Output of a DFT surrogate for known or invented materials (not calculations)

rhombohedral GaRhSr<sub>2</sub> in R3m, no. 160
functional: ML-PBEsol
electron-phonon resistivity at 300 K: 28 μΩ·cm

orthorhombic CoCr<sub>3</sub>N in Cmcm, no. 63
functional: ML-r2SCAN
electron-phonon resistivity at 300 K: 87 μΩ·cm

hexagonal Ga<sub>3</sub>W in P6<sub>3</sub>/mmc, no. 194
functional: ML-PBEsol+SOC
electron-phonon resistivity at 300 K: 39 μΩ·cm

trigonal Ge<sub>11</sub>La<sub>9</sub>Mg<sub>2</sub>Ni<sub>10</sub> in P3, no. 143
functional: ML-r2SCAN
electron-phonon resistivity at 300 K: 129 μΩ·cm

rhombohedral CoCu in R-3m, no. 166
functional: ML-r2SCAN
electron-phonon resistivity at 300 K: 3.6 μΩ·cm

orthorhombic NaScV<sub>4</sub> in Cmmm, no. 65
functional: ML-r2SCAN
electron-phonon resistivity at 300 K: 74 μΩ·cm

tetragonal MnPt<sub>2</sub> in I4<sub>1</sub>/amd, no. 141
functional: ML-PBEsol
electron-phonon resistivity at 300 K: 23 μΩ·cm

cubic Pd<sub>16</sub>Se<sub>7</sub> in Fd-3m, no. 227
functional: ML-r2SCAN
electron-phonon resistivity at 300 K: 146 μΩ·cm

tetragonal AuNiTa<sub>2</sub> in P4mm, no. 99
functional: ML-PBEsol
electron-phonon resistivity at 300 K: 20 μΩ·cm

orthorhombic Sn<sub>13</sub>Sr<sub>2</sub> in Fmm2, no. 42
functional: ML-r2SCAN
electron-phonon resistivity at 300 K: 84 μΩ·cm

TiZnSb3MoAs3 in I-4m2
functional: ML-PBEsol
electron-phonon resistivity at 300 K: 80 μΩ·cm

orthorhombic Ge<sub>3</sub>OSn in Cmcm, no. 63
functional: ML-r2SCAN
electron-phonon resistivity at 300 K: 53 μΩ·cm

Er6Hf3V4Te12Se5 in C2/m
functional: ML-r2SCAN
electron-phonon resistivity at 300 K: 149 μΩ·cm

MnPt3 in Pm-3m
functional: ML-r2SCAN
electron-phonon resistivity at 300 K: 10 μΩ·cm

orthorhombic Cd<sub>3</sub>Y in Cmcm, no. 63
functional: ML-r2SCAN
electron-phonon resistivity at 300 K: 19 μΩ·cm

triclinic Au<sub>2</sub>Sn<sub>2</sub>Sr in P-1, no. 2
functional: ML-r2SCAN
electron-phonon resistivity at 300 K: 28 μΩ·cm